ML estimates for materials that may not exist (not calculations).

Within ML-r2SCAN, Gd12MgCu7Si12 (gadolinium magnesium copper silicide) (Cmcm, No. 63) is found to have a predicted bandgap of 0.00 eV. Within ML-r2SCAN, Zr2NiSb (zirconium nickel antimonide) (P21/m, No. 11) is found to have a predicted bandgap of 0.00 eV. Within ML-r2SCAN, Ba3Ir7Pd2 intermetallic (R-3m, No. 166) is found to have a predicted bandgap of 0.00 eV. Within ML-r2SCAN, Sr12Cr4Ni29Au3 (C2/m) is found to have a predicted bandgap of 0.00 eV. C3Ge2In (Pnma, No. 62) was studied in ML-r2SCAN, where its predicted bandgap equals 0.00 eV. Within ML-r2SCAN, Sr2AuAl3 intermetallic (Fmmm, No. 69) is found to have a predicted bandgap of 0.00 eV. Within ML-r²SCAN+rVV10, NaBi12AlTe21 (sodium bismuth aluminum telluride) (P3, No. 143) is found to have a predicted bandgap of 0.30 eV. Ag4CrGaHf3In4Th (P-3m1, No. 164) was studied in ML-r2SCAN, where its predicted bandgap equals 0.00 eV.